Every entry in this file is a machine-learned estimate of what the listed functional would return, not a calculated or measured result. Some random noise has been added.

ML-predicted r2SCAN relaxed separation work (lower of the values for leaving the impurity on the film or on the substrate) for Ta(110) deposited over 5.9e14 atoms/cm² of H on tetragonal zirconia-type HfO2(101) (remark: not checked against measurements): 1.1 J/m2.
Estimated interstitial detachment energy (cost of moving the added interstitial far from the cluster, all species neutral) for Na at an interstitial site held at the In4V cluster in Si (ML-predicted HSE06): 0.9 eV.
Going by ML-predicted HSE06, the defect-defect binding energy for vanadium occupying one Si site with the Sc-on-Zr substitution as its nearest neighbour in ZrSiO4 (remark: all defects neutral) should be about 5.5 eV.
Question: For a single O interstitial in the first coordination shell of the Mo_i defect in silicon (remark: all defects neutral), what is the pairwise binding energy in ML-predicted HSE06? Answer: about 0.5 eV.
The ML-predicted HSE06 data give the binding energy (cost of moving the two defects far apart, all species neutral) for C on a host lattice site as a nearest neighbour of interstitial Co in silicon as about 0.6 eV.
Density functional theory with ML-predicted HSE06 puts the incremental interstitial binding energy for an interstitial N atom held at a vacancy with two Al on neighbouring lattice sites in germanium (remark: all defects neutral) at 4.71 eV.
Checked the ML-predicted r2SCAN+rVV10 relaxed interfacial work of separation for the Cu(111)/Li2SiO3(100) (lithium metasilicate structure) boundary decorated with 0.38 ML of B (remark: this method failed a lab check: a work of adhesion's change between two substrates) and got 0.9 J/m².
The entry for the Se-on-Si substitution next to a single Cr interstitial in SiGe records the ML-predicted HSE06 pair binding strength (energy by which the neutral pair lies below its separate neutral constituents) as 0.1 eV.
Modelling amorphous Ti0.8Zr0.2O2 on Ge(001) with the Zn_i defect at the interface (remark: an idealized interface; a learned potential made the glass) with ML-predicted r2SCAN, one finds that the bulk-to-interface transfer energy (dopant energy at the best interface site minus that in the semiconductor) is -2.53 eV.
Next is an interstitial Ta atom immediately neighbouring one S atom in place of a host As atom in AlAs (F-43m), where ML-predicted HSE06 puts the pair dissociation energy (energy needed to split the neutral pair into isolated neutral defects) at 0.1 eV.
The separation energy per unit area (after relaxation, impurity kept on the side that minimizes the energy) for AgMg(110) on fluorite-type CoSi2(111) with H at a coverage of 1/2 ML between them (remark: not checked against measurements), according to ML-predicted r2SCAN, is 1.3 J/m².
ML-predicted HSE06 puts the complex binding energy (sum of the two neutral formation energies minus that of the neutral pair) for a complex of the Li_i defect and an interstitial Mo atom at nearest-neighbour separation in CaF2 at about -0.3 eV.
